ML estimates for materials that may not exist (not simulated directly).

## Ag<sub>2</sub>BaS<sub>2</sub>(10-11) (P-3m1) with a Ti<sub>5</sub>Se<sub>4</sub>(100) (I4/m) overlayer
ML-r²SCAN+rVV10 with HSE06 band edges results
remark: this method failed a lab check
electron barrier: 0.30 eV

## GeO<sub>2</sub>(10-10) (P3<sub>1</sub>21) with a Zr<sub>2</sub>Se(010) (Pnnm) overlayer
ML-r²SCAN+rVV10 with HSE06 band edges results
remark: this method failed a lab check
electron barrier: 0.59 eV

## Pm-3n V3Sb(100) on P-3m1 La2O3(0001), fit 2
ML-r²SCAN+rVV10 with HSE06 band edges results
remark: this method failed a lab check
electron barrier: 1.37 eV

## P63/mmc NiSb(10-10) on F-43m AlP(110)
ML-r²SCAN+rVV10 with HSE06 band edges results
remark: this method failed a lab check
electron barrier: 0.84 eV

## As<sub>2</sub>Te<sub>3</sub>(001) (C2/m) with a CoAl(110) (Pm-3m) overlayer
ML-r²SCAN+rVV10 with HSE06 band edges results
remark: this method failed a lab check
electron barrier: 0.12 eV

## K<sub>2</sub>Se(111) (Fm-3m) with a Cu<sub>3</sub>Au(100) (Pm-3m) overlayer
ML-r²SCAN+rVV10 with HSE06 band edges results
remark: this method failed a lab check
electron barrier: 0.55 eV

## CaAgP(10-10) (P-62m) with a Tb(0001) (P6<sub>3</sub>/mmc) overlayer
ML-r²SCAN+rVV10 with HSE06 band edges results
remark: this method failed a lab check; 4f levels left out
electron barrier: -0.06 eV

## P42/mnm TaO2(110) on Fm-3m BaO(100)
ML-r²SCAN+rVV10 with HSE06 band edges results
remark: this method failed a lab check
electron barrier: 1.03 eV

## La<sub>2</sub>O<sub>3</sub>(0001) (P-3m1) with a Zr(10-10) (P6<sub>3</sub>/mmc) overlayer
ML-r²SCAN+rVV10 with HSE06 band edges results
remark: this method failed a lab check
electron barrier: 1.16 eV

## TlErS<sub>2</sub>(0001) (R-3m) with an YZn(110) (Pm-3m) overlayer
ML-r²SCAN+rVV10 with HSE06 band edges results
remark: this method failed a lab check; 4f levels left out
electron barrier: 0.56 eV

## SnSe<sub>2</sub>(0001) (P-3m1) with an Au(111) (Fm-3m) overlayer
ML-r²SCAN+rVV10 with HSE06 band edges results
remark: this method failed a lab check
electron barrier: 0.12 eV

## MoO<sub>3</sub>(100) (Pnma) with a NiSi<sub>2</sub>(110) (Fm-3m) overlayer
ML-r²SCAN+rVV10 with HSE06 band edges results
remark: this method failed a lab check
electron barrier: 0.22 eV

## LiNbO<sub>3</sub>(11-20) (R3c) with a K(111) (Im-3m) overlayer
ML-r²SCAN+rVV10 with HSE06 band edges results
remark: this method failed a lab check
electron barrier: 0.26 eV

## ZnTe(110) (F-43m) with a Ti<sub>9</sub>Se<sub>2</sub>(010) (Pbam) overlayer
ML-r²SCAN+rVV10 with HSE06 band edges results
remark: this method failed a lab check
electron barrier: 0.78 eV

## ZnO(11-20) (P6<sub>3</sub>mc) with a ZrSi(010) (Cmcm) overlayer
ML-r²SCAN+rVV10 with HSE06 band edges results
remark: this method failed a lab check
electron barrier: -0.03 eV

## BaNb<sub>2</sub>O<sub>6</sub>(001) (C222<sub>1</sub>) with a V<sub>6</sub>Si<sub>5</sub>(110) (Ibam) overlayer
ML-r²SCAN+rVV10 with HSE06 band edges results
remark: this method failed a lab check
electron barrier: 0.42 eV

## Ag<sub>2</sub>SO<sub>4</sub>(011) (Fddd) with an YbSi<sub>2</sub>(11-21) (P6/mmm) overlayer, lattice match 2
ML-r²SCAN+rVV10 with HSE06 band edges results
remark: this method failed a lab check
electron barrier: 0.72 eV

## CdF<sub>2</sub>(110) (Fm-3m) with a Ta(111) (Im-3m) overlayer, lattice match 3
ML-r²SCAN+rVV10 with HSE06 band edges results
remark: this method failed a lab check
electron barrier: 0.13 eV

## HfSe<sub>3</sub>(001) (P2<sub>1</sub>/m) with a WN(0001) (P-6m2) overlayer
ML-r²SCAN+rVV10 with HSE06 band edges results
remark: this method failed a lab check
electron barrier: 0.00 eV

## BaTiF<sub>6</sub>(11-20) (R-3m) with a Mo<sub>2</sub>GaC(0001) (P6<sub>3</sub>/mmc) overlayer
ML-r²SCAN+rVV10 with HSE06 band edges results
remark: this method failed a lab check
electron barrier: 0.51 eV

## PbZrO<sub>3</sub>(001) (Pbam) with a NbN(100) (Fm-3m) overlayer
ML-r²SCAN+rVV10 with HSE06 band edges results
remark: this method failed a lab check
electron barrier: 0.11 eV

## Ga<sub>2</sub>AsP(100) (P-4m2) [zincblende (110)] with a MoSi<sub>2</sub>(101) (I4/mmm) overlayer
ML-r²SCAN+rVV10 with HSE06 band edges results
remark: this method failed a lab check
electron barrier: 0.84 eV

## B<sub>6</sub>P(10-11) (R-3m) with a Ta(110) (Im-3m) overlayer
ML-r²SCAN+rVV10 with HSE06 band edges results
remark: this method failed a lab check
electron barrier: 1.16 eV

## SiC<sub>2</sub>N<sub>4</sub>(110) (Pn-3m) with a Mo(111) (Im-3m) overlayer, lattice match 2
ML-r²SCAN+rVV10 with HSE06 band edges results
remark: this method failed a lab check
electron barrier: 2.79 eV

## Cu<sub>3</sub>TaS<sub>4</sub>(110) (P-43m) with a Cr(110) (Im-3m) overlayer
ML-r²SCAN+rVV10 with HSE06 band edges results
remark: this method failed a lab check
electron barrier: 1.01 eV

## Ag<sub>3</sub>PS<sub>4</sub>(010) (Pmn2<sub>1</sub>) with a TaAs(101) (I4<sub>1</sub>md) overlayer
ML-r²SCAN+rVV10 with HSE06 band edges results
remark: this method failed a lab check
electron barrier: 1.23 eV

## AlInN<sub>2</sub>(100) (Pmc2<sub>1</sub>) [wurtzite (11-20)] with a W<sub>2</sub>B(001) (I4/mcm) overlayer
ML-r²SCAN+rVV10 with HSE06 band edges results
remark: this method failed a lab check
electron barrier: 0.18 eV

## RuAl<sub>2</sub>(001) (Fddd) with a NbB(010) (Cmcm) overlayer
ML-r²SCAN+rVV10 with HSE06 band edges results
remark: this method failed a lab check
electron barrier: 0.79 eV

## Cu<sub>2</sub>WS<sub>4</sub>(001) (I-42m) with a Ti<sub>3</sub>AlC<sub>2</sub>(0001) (P6<sub>3</sub>/mmc) overlayer
ML-r²SCAN+rVV10 with HSE06 band edges results
remark: this method failed a lab check
electron barrier: 0.76 eV

## YTaO<sub>4</sub>(010) (P2/c) with an Au(110) (Fm-3m) overlayer
ML-r²SCAN+rVV10 with HSE06 band edges results
remark: this method failed a lab check
electron barrier: 1.52 eV

## Pnma IrGe(011) on P63/m Si3N4(10-10), fit 2
ML-r²SCAN+rVV10 with HSE06 band edges results
remark: this method failed a lab check
electron barrier: 4.10 eV

## Fddd TiGe2(001) on P4/nmm TmOI(001)
ML-r²SCAN+rVV10 with HSE06 band edges results
remark: this method failed a lab check; 4f levels left out
electron barrier: 1.04 eV